Approximate values from a learned model for possibly hypothetical materials.

C₇IrO₁₆ [P1] / ML-r²SCAN / bulk modulus: 16.5 GPa
Cr₅Mn₈Zn₃ [Pm3̄m] / ML-r²SCAN / ΔEf: -0.02 eV per atom
AgCs₂Ge₃Sb [P2₁3] / ML-r²SCAN / predicted band-gap energy: 1.46 eV
B₂TcTi [Pnma], (100)-oriented surface / ML-r²SCAN / surface energy σ: 3.23 J/m^2
magnesium [I4/mmm], dilute solid solution of yttrium / ML-r²SCAN / solution energy E_sol (elemental solute reference): 0.03 eV
BiOBr monolayer supported on Al(110) / ML-r2SCAN+rVV10 / Wad (unrelaxed): 0.31 J/m^2
BaSnO₃/Ba₀.₅Pb₀.₅Hf₀.₇₅Ge₀.₂₅O₃ heterojunction (substrate: YInO₃(001)) / an ML model of a dielectric-dependent hybrid with spin–orbit coupling (remark: this method failed a lab check) / valence band discontinuity ΔEv (positive if higher in the first layer): -1.13 eV
Rh2HfAl [Fm-3m] / ML-r²SCAN / mean linear CTE at 300 K: 9.4 10⁻⁶/K